About these data: all values are estimated by a machine-learned model of the named method and are neither calculated nor measured. Some random noise has been added.

This section concerns the TiAl(101)-on-ZrO2-terminated BaZrO3(001) interface carrying 0.46 ML of S (remark: this method failed a lab check: a work of adhesion's change between two substrates), whose relaxed separation work (lower of the values for leaving the impurity on the film or on the substrate) in ML-r2SCAN+rVV10 is about 0.9 J/m^2.
ML-r2SCAN+rVV10 | Os(0001) deposited over 7.0e14 atoms/cm² of F on rutile-type GeO2(110) (remark: this method failed a lab check: a work of adhesion's change between two substrates) | relaxed film-substrate work of separation | 1.4 J/m^2
With ML-r2SCAN+rVV10, the relaxed work of adhesion for the TiN(001)/VB(101) stack with O at an areal density of 3.0 nm^-2 between the layers (remark: this method has passed no lab check, and failed one on pairs that react) is 2.4 J/m^2.
System: an interface holding Cl at a dose of 7.2e14 cm^-2 between RuAl(110) and CaF2(110) (remark: not checked against measurements); functional: ML-r²SCAN; interfacial work of separation (both surfaces relaxed, impurity retained by the one that binds it more strongly): about 0.0 J/m^2.
When an overlayer of NiAl(110) on ε-TaN-type TaN(11-20) with an amount of C equivalent to 1/2 ML at the buried interface (remark: this method has passed no lab check, and failed one on pairs that react) is treated with ML-r2SCAN+rVV10, the relaxed work of adhesion is about 1.5 J/m^2.
When an overlayer of Ir(001) on Bi2O3(010) with 4.1e14 Cl atoms per square centimetre at the buried interface (remark: this method failed a lab check: a work of adhesion's change between two substrates) is treated with ML-r2SCAN+rVV10, the relaxed work of separation (impurity left on the energetically preferred surface) is 0.5 J/m^2.
If ML-r2SCAN+rVV10 is used for In(101) on MoB2(10-14) with Ti at 11.8 atoms per nm² where the two meet (remark: this method has passed no lab check, and failed one on pairs that react), the resulting work of separation (relaxed, with the impurity staying on whichever surface gives the lower energy) is 3.2 J/m^2.
In the case of the NiAl(110)/VSi-terminated V3Si(001) junction incorporating Si at 0.21 monolayer coverage (remark: not checked against measurements), the relaxed separation energy per unit area from ML-r²SCAN is about 2.04 J/m^2.
